Calculated results with some random noise added

Crystal; System; Method; Remark; Migration barrier (along [0 0 1]) [eV]
polar orthorhombic HfO2; Co_int^+3; approximate HSE06; "At the highest saddle the closed shell isn't the lowest electronic state; If the spin changes on the way, to 4 unpaired electrons, the barrier in r2SCAN could be as low as 2.86 eV; If the spin changes on the way, to 4 unpaired electrons, the barrier in HSE06 could be as low as 2.84 eV; If the spin changes on the way, to 2 unpaired electrons, the barrier in r2SCAN in the smaller cell could be as low as 3.11 eV"; 4.08